Estimated by a model fitted to DFT

[ML-predicted r2SCAN+rVV10] rhombohedral Bi4Se3(0001) grown on tetragonal Sn(110): work of separation per unit area = 0.54 J/m2
[ML-predicted r2SCAN+rVV10] Pm-3m YPd3(100) on P-43m Cu3NbSe4(100) (remark: this method failed a lab check: work of separation): work of separation per unit area = 1.55 J/m2
[ML-predicted r2SCAN+rVV10] hexagonal Ru(0001) grown on tetragonal TbPO4(100) (remark: this method failed a lab check: work of separation): work of separation per unit area = 1.01 J/m2
[ML-predicted r2SCAN+rVV10] cubic YAg(110) grown on trigonal GeO2(10-11) (remark: this method failed a lab check: work of separation): work of separation per unit area = 3.2 J/m2
[ML-predicted r2SCAN+rVV10] trigonal IrGe4(10-11) grown on trigonal HfSe2(0001) (remark: this method failed a lab check: work of separation): work of separation per unit area = 0.35 J/m2
[ML-predicted r2SCAN+rVV10] cubic ScAl3(111) grown on cubic YAg(110): work of separation per unit area = 2.27 J/m2
[ML-predicted r2SCAN+rVV10] cubic ScB12(100) grown on orthorhombic BiVO4(010) (remark: this method failed a lab check: work of separation): work of separation per unit area = 1.8 J/m2
[ML-predicted r2SCAN+rVV10] monoclinic Pt3Si(10-1) grown on monoclinic YTaO4(001) (remark: this method failed a lab check: work of separation): work of separation per unit area = 1.21 J/m2
[ML-predicted r2SCAN+rVV10] Cmcm CaTi2O4(001) on Ibam Ba2ZnSb2(011) (remark: this method failed a lab check: work of separation): work of separation per unit area = 0.94 J/m2
[ML-predicted r2SCAN+rVV10] R-3m Bi2Te3(0001) on Fm-3m ScN(100): work of separation per unit area = 0.46 J/m2
[ML-predicted r2SCAN+rVV10] rhombohedral MgB9N(0001) grown on trigonal BaMg2Sb2(0001): work of separation per unit area = 1.03 J/m2
[ML-predicted r2SCAN+rVV10] cubic Cu3Au(100) grown on hexagonal LaGa2(0001): work of separation per unit area = 2.85 J/m2
[ML-predicted r2SCAN+rVV10] P-3m1 Ag2F(10-10) on Fd-3m Fe3O4(110): work of separation per unit area = 1.65 J/m2
[ML-predicted r2SCAN+rVV10] cubic YNi2(100) grown on hexagonal Pt2Si3(0001): work of separation per unit area = 3.58 J/m2
[ML-predicted r2SCAN+rVV10] hexagonal TaB2(0001) grown on hexagonal ZrB2(10-11): work of separation per unit area = 4.64 J/m2
[ML-predicted r2SCAN+rVV10] cubic PbS(110) grown on cubic YPtSb(110): work of separation per unit area = 1.11 J/m2
[ML-predicted r2SCAN+rVV10] cubic YPt2(110) grown on hexagonal Cd(10-10): work of separation per unit area = 2.6 J/m2
[ML-predicted r2SCAN+rVV10] hexagonal MoS2(0001) grown on rhombohedral Ca2AsI(0001): work of separation per unit area = 0.18 J/m2
[ML-predicted r2SCAN+rVV10] orthorhombic Ag3Sn(001) grown on orthorhombic RbO(011) (remark: this method failed a lab check: work of separation): work of separation per unit area = 0.48 J/m2
[ML-predicted r2SCAN+rVV10] Ccce AuSn4(010) on R-3m AgInO2(01-12) (remark: this method failed a lab check: work of separation): work of separation per unit area = 0.9 J/m2
[ML-predicted r2SCAN+rVV10] cubic Yb(110) grown on tetragonal IrO2(110): work of separation per unit area = 3.8 J/m2
[ML-predicted r2SCAN+rVV10] I4/mcm Nb5Ge3(110) on Fm-3m TbN(100) (remark: this method failed a lab check: work of separation): work of separation per unit area = 2.75 J/m2
[ML-predicted r2SCAN+rVV10] cubic ThRh3(100) grown on cubic Pb(100): work of separation per unit area = 2.87 J/m2
[ML-predicted r2SCAN+rVV10] hexagonal AuSn(0001) grown on orthorhombic Cu3Al(100): work of separation per unit area = 2.07 J/m2